These notes report only estimates from a machine-learned model of what the named methods would give, not calculations or measurements. Some random noise has been added.

What does ML-estimated r2SCAN+rVV10 give for the impurity-modified work of separation of Pt(111)/Ni2B(101) with B at a dose of 8.4e14 cm^-2 between film and substrate (remark: this method has passed no lab check, and failed one on pairs that react)? about 4.2 J/m².
For the 1NN complex of a single Te atom replacing Se with an added C atom on top of the layer in ML MoSe2 (remark: all defects neutral), the binding energy expected from ML-estimated HSE is about 0.7 eV.
Question: For an extra Nb atom between lattice sites where Sr meets SiGe(001) (remark: an idealized interface), what is the segregation energy in ML-estimated r²SCAN? Answer: about -0.99 eV.
Going by ML-estimated r²SCAN, the impurity-modified work of separation for Cr(110) on Si2N2O(010) with N at 4.7 atoms per nm² where the two meet (remark: not checked against measurements) should be 2.2 J/m².
Estimated interfacial work of separation (both surfaces relaxed, impurity retained by the one that binds it more strongly) for the Cu(111)/RuO2(110) junction incorporating 8.9 atoms/nm² of N (remark: this method has passed no lab check, and failed one on pairs that react) (ML-estimated r2SCAN+rVV10): about 1.0 J/m².
